1. TiO2(101) (anatase type)–AgMg(110) interface: ML-r2SCAN+rVV10 with HSE06 band edges Schottky barrier Φn 0.1 eV
2. 1T-TaS2 contact to 1L-SnSe2: ML-r2SCAN+rVV10 with HSE06 band edges (remark: this method failed a lab check) Schottky barrier Φn 0.3 eV
3. film of P6_3/mmc Re(0001) on P6_3/mmc BN(0001): ML-r2SCAN+rVV10 with HSE06 band edges (remark: this method failed a lab check) Schottky barrier Φn 2.3 eV
4. Si-terminated X1 oxyorthosilicate-type La2SiO5(010)–Pt(001) interface: ML-r2SCAN+rVV10 with HSE06 band edges Schottky barrier Φn 3.1 eV
5. NbN (space group I41md), (114) surface: ML-DFT (PBEsol) E_surf 3.2 J/m²
6. interface of In0.5Al0.125Ga0.375As0.125Sb0.875 with In0.875Al0.125As0.125Sb0.875, (001) orientation, at the in-plane lattice constant of In0.5Al0.125Ga0.375As0.125Sb0.875: ML-HSE06 + spin-orbit coupling (remark: this method failed a lab check) valence band offset Ev(In0.5Al0.125Ga0.375As0.125Sb0.875) − Ev(In0.875Al0.125As0.125Sb0.875) -0.1 eV
7. Co3KN9P3Zr2 (space group #40): ML-HSE06 hybrid DFT predicted energy gap 1.9 eV
8. Y3CdN (space group Imma), (110) surface: ML-r2SCAN meta-GGA workfunction 2.9 eV